Estimates from a network trained on simulations (not simulated directly):

* In₀.₁₂₅Ga₀.₈₇₅As₀.₈₁₂₅P₀.₁₈₇₅/In₀.₃₇₅Ga₀.₆₂₅As₀.₁₂₅P₀.₈₇₅ heterojunction, (110) orientation, at the in-plane lattice constant of Ge: ML-HSE06 with spin–orbit coupling (remark: this method failed a lab check) conduction band step from the first layer to the second layer 0.16 eV
* TaMoN (space group P2₁/c): ML-r2SCAN heat of formation -0.83 eV/atom
* Ga2GeO5 (space group C2/m): ML-HSE06 heat of formation -1.83 eV/atom
* Zr-terminated zirconium diboride (0001) (aluminium diboride type) covered by nickel(001): ML-r2SCAN+rVV10 (remark: this method failed a lab check) reversible work per unit area to separate the interface into two free surfaces 5.24 J/m²
* ZnCrO₄ (space group Cmcm): ML-HSE06 estimated E_gap 3.36 eV
* CaPt(BO₃)₂ (space group R3̄): ML-r2SCAN+U bulk modulus B0 140 GPa
* Mn₅V₃CdO₁₄ (space group I4̄m2), temp. 300 K: ML-r2SCAN+U monoisotopic lattice thermal conductivity 2.04 W/(m K)
* BaZr2Cu (space group P4mm): ML-r2SCAN bulk modulus B0 43.0 GPa
* Cs₂Rb₆MoW₃O₈F₁₆ (space group P2₁/m): ML-r2SCAN (remark: without LO-TO splitting) highest-frequency Γ mode without LO–TO splitting 1019 cm⁻¹
* amorphous As15Si7Te50Se28: ML-r2SCAN+D3 (remark: a learned potential made the glass) estimated bandgap without tail states 1.17 eV
* amorphous Te28Ta28Ca23Zr21 oxide: ML-r2SCAN+rVV10 (remark: a learned potential made the glass) tensile modulus 74 GPa
* Y₂SrIr (space group Amm2): ML-r2SCAN+rVV10 heat of formation -0.42 eV/atom
* Er₂Pt–N-terminated diamond(001) interface: ML-r2SCAN with HSE06 band edges (remark: this method failed a lab check; 4f levels left out) Schottky barrier height for electrons 3.60 eV
* Ti12Rh3As (space group Fm-3): ML-PBEsol bulk modulus B0 153 GPa
* Sc₂IrCu₃ (space group P6₃/mmc): ML-r2SCAN bulk modulus B0 143 GPa
* PHf₃ in bilayer form: ML-r2SCAN+rVV10 (remark: this method failed a lab check) energy per unit area required to separate the layers 0.419 J/m²